Predictions of a model fitted to DFT (not simulated directly)

ML-r²SCAN gives largely disordered NbAg on a HfO2 substrate, with 2 interfacial O atoms per nm² (remark: a learned potential made the glass; this method failed a lab check) an eWF of 3.98 eV.
ML-r²SCAN gives Ni3Bi on an Al2O3 substrate, with 7 interfacial O atoms per nm² (remark: a learned potential made the glass; this method failed a lab check) an eWF of 5.21 eV.
ML-r²SCAN gives CaPt on a SiO2 substrate (remark: a learned potential made the glass; this method failed a lab check) an eWF of 3.05 eV.
ML-r²SCAN predicts that HfPb on a ZrO2 substrate (remark: a learned potential made the glass; this method failed a lab check) has an eWF of 3.70 eV.
ML-r²SCAN predicts that crystalline PdW on a HfO2 substrate, with 4.5 interfacial O atoms per nm² (remark: a learned potential made the glass; this method failed a lab check) has an eWF of 4.81 eV.
ML-r²SCAN predicts that Mn3Ag on a HfO2 substrate (remark: a learned potential made the glass; this method failed a lab check) has an eWF of 3.96 eV.
ML-r²SCAN predicts that crystalline Mo3Ca on an Al2O3 substrate (remark: a learned potential made the glass; this method failed a lab check) has an eWF of 3.48 eV.
ML-r²SCAN predicts that Mo3V on a HfO2 substrate (remark: a learned potential made the glass; this method failed a lab check) has an eWF of 3.83 eV.
ML-r²SCAN predicts that crystalline AuTc on a HfSiO4 substrate, with 4.5 interfacial O atoms per nm² (remark: a learned potential made the glass; this method failed a lab check) has an eWF of 5.55 eV.
ML-r²SCAN gives InPt on a SiO2 substrate (remark: a learned potential made the glass; this method failed a lab check) an eWF of 4.03 eV.
ML-r²SCAN predicts that Y3Ir on an Al2O3 substrate (remark: a learned potential made the glass; this method failed a lab check) has an eWF of 3.37 eV.
ML-r²SCAN predicts that AuSc on an Al2O3 substrate (remark: a learned potential made the glass; this method failed a lab check) has an eWF of 3.55 eV.
ML-r²SCAN predicts that Cd3Tl on an Al2O3 substrate (remark: a learned potential made the glass; this method failed a lab check) has an eWF of 3.81 eV.
ML-r²SCAN predicts that Zr3Cu on a HfSiO4 substrate (remark: a learned potential made the glass; this method failed a lab check) has an eWF of 3.93 eV.
ML-r²SCAN predicts that crystalline Ti3TaC4 on an Al2O3 substrate (remark: a learned potential made the glass; this method failed a lab check) has an eWF of 4.28 eV.
ML-r²SCAN gives Co3Au on amorphous SiO2 (remark: a learned potential made the glass; this method failed a lab check) an eWF of 4.42 eV.
ML-r²SCAN gives BaAl on an Al2O3 substrate (remark: a learned potential made the glass; this method failed a lab check) an eWF of 3.25 eV.
ML-r²SCAN gives crystalline Ti3ZrC4 on a HfO2 substrate (remark: a learned potential made the glass; this method failed a lab check) an eWF of 4.71 eV.
ML-r²SCAN gives ScY on amorphous HfSiO4 (remark: a learned potential made the glass; this method failed a lab check) an eWF of 3.69 eV.
ML-r²SCAN gives Ti3W on amorphous ZrO2 (remark: a learned potential made the glass; this method failed a lab check) an eWF of 3.76 eV.
ML-r²SCAN predicts that largely disordered AuRe on a HfO2 substrate, with 7 interfacial O atoms per nm² (remark: a learned potential made the glass; this method failed a lab check) has an eWF of 5.68 eV.
ML-r²SCAN gives crystalline Hf3ZrN4 on a SiO2 substrate (remark: a learned potential made the glass; this method failed a lab check) an eWF of 4.66 eV.
ML-r²SCAN gives IrNb on amorphous ZrO2 with 2 O/nm² between them (remark: a learned potential made the glass; this method failed a lab check) an eWF of 4.18 eV.
ML-r²SCAN gives AlY on amorphous HfO2 (remark: a learned potential made the glass; this method failed a lab check) an eWF of 3.31 eV.
ML-r²SCAN predicts that Re on amorphous HfSiO4 (remark: a learned potential made the glass; this method failed a lab check) has an eWF of 4.44 eV.
ML-r²SCAN predicts that SrCd on a HfO2 substrate (remark: a learned potential made the glass; this method failed a lab check) has an eWF of 3.25 eV.
ML-r²SCAN predicts that AuHf on amorphous ZrO2 with 2 O/nm² between them (remark: a learned potential made the glass; this method failed a lab check) has an eWF of 3.65 eV.
ML-r²SCAN predicts that Ir3Lu on a ZrO2 substrate (remark: a learned potential made the glass; this method failed a lab check) has an eWF of 4.14 eV.
ML-r²SCAN gives Y3Mo on a HfO2 substrate (remark: a learned potential made the glass; this method failed a lab check) an eWF of 3.28 eV.
ML-r²SCAN gives crystalline Zr3W on a HfSiO4 substrate (remark: a learned potential made the glass; this method failed a lab check) an eWF of 3.92 eV.
ML-r²SCAN gives crystalline HfTa on a HfO2 substrate (remark: a learned potential made the glass; this method failed a lab check) an eWF of 3.60 eV.
ML-r²SCAN gives crystalline NbZrC2 on amorphous Al2O3 (remark: a learned potential made the glass; this method failed a lab check) an eWF of 3.92 eV.